Estimates, from a fitted model

Columns: ML-estimated band gap [electron volts]; ML-estimated shear modulus [GPa]; ML-estimated characteristic Debye temperature [K]; ML-estimated melting point T_m [kelvin]
Cd0.926Al0.0627Bi0.0033Te1.008 1.57, 14.2, 160, 1200
NaB(WO4)2 3.77, 32.8, 330, 1200
NdGeTmO5 5.08, 55, 390, 2000
AgHgInS3 1.66, 15.1, 180, 1100
Mg0.05Ba0.95S 3.67, 25.9, 240, 2100
ZnBiO2I0.85Br0.15 (I4/mmm) 2.75, 21.5, 200, 1100
SrSmClO2 5.07, 39.8, 330, 2000
Ba2BeSb2 (P63/mmc) 0.91, 19.8, 200, 1400
Y8Ti6TeO27 3.49, 92, 580, 2100
Sr3CdHgS5 2.56, 25.7, 240, 1400
RbSeH 3.63, 6.6, 150, 580
Ce0.95Nd0.05N 0.86, 73, 390, 2500
Ho0.25Tm0.75NbO4 (C2/c) 4.71, 65, 430, 2000
Ge0.34Sn0.66O2 3.90, 109, 600, 1800
InGa2AgSe3S2 2.07, 19.5, 220, 1200
MnTe1.2Ru0.8O5 2.01, 32.3, 320, 1100
CeV2CrO8 1.82, 40.0, 410, 1700
CuIn0.89Sb0.11S2 1.52, 24.8, 270, 1200
Cd0.98Fe0.02In2Se4 1.61, 16.0, 180, 1200
La3AsSe5Br2 2.04, 20.8, 210, 1300
CdAg2SeBr2 2.07, 8.5, 130, 780
TlYTe2S0.08O5.92 3.38, 20.9, 230, 1200
Tb0.5Bi1.5S3 0.92, 25.1, 210, 1300
Ni3AgSeS4 0.46, 29.3, 280, 1100
ZnTe0.6S0.4O4 4.02, 38.5, 380, 1200
CeK2P2 1.10, 16.8, 240, 1300
Nd2TlCuSe4 1.43, 24.7, 200, 1400
Bi2.8Y0.2Se2ClO11 3.71, 24.1, 250, 990
SrPdTeO6 2.01, 44.7, 360, 1500
ZrSe1.71S0.29 1.14, 24.4, 220, 1500
Rb2Al2SnO6 (Fdd2) 4.70, 38.1, 380, 1600
BrGeK5Lu2O10 4.13, 27.7, 320, 1300